Surrogate-model predictions for real and hypothetical materials

With ML-r²SCAN+rVV10, we obtain for Ac$_4$PtGeSe$_2$ (P2/m) an ε″ (interband, 2 eV) of 6.00.
Calculations on Ca$_2$NAgC (P4/mmm) with ML-r2SCAN meta-GGA yield an ε″ (interband, 2 eV) of 4.34.
Calculations on Ba$_3$Y$_{12}$Zn$_9$Pt$_8$Au$_4$ (P4mm) with ML-r2SCAN meta-GGA yield an ε″ (interband, 2 eV) of 14.3.
Calculations on ErRhZn$_3$ (P2$_1$/m) with ML-r2SCAN meta-GGA yield an ε″ (interband, 2 eV) of 20.0.
With ML-r2SCAN meta-GGA, we obtain for Ca$_2$CuAu (Amm2) an ε″ (interband, 2 eV) of 9.9.
With ML-r2SCAN meta-GGA, we obtain for Hf$_3$Ir$_2$RhAl$_3$ (P$\bar{6}$2m) an ε″ (interband, 2 eV) of 20.1.
Calculations on Y$_6$Al$_7$Si$_2$Ge$_2$Pt$_7$ (I4/mmm) with ML-r2SCAN meta-GGA yield an ε″ (interband, 2 eV) of 14.3.
Calculations on In$_3$Au$_2$P$_4$ (C2/m) with ML-r²SCAN+rVV10 yield an ε″ (interband, 2 eV) of 16.0.
With ML-r2SCAN meta-GGA, we obtain for Ti$_6$Ga$_2$C (P4/mmm) an ε″ (interband, 2 eV) of 21.6.
With ML-r2SCAN meta-GGA, we obtain for SnRu$_3$Rh$_2$Au$_3$ (Pmm2) an ε″ (interband, 2 eV) of 30.7.
Calculations on NbCuSn (Pnma) with ML-r2SCAN meta-GGA yield an ε″ (interband, 2 eV) of 19.6.
With ML-r2SCAN meta-GGA, we obtain for MgAg$_2$Rh$_3$ (C2/m) an ε″ (interband, 2 eV) of 19.2.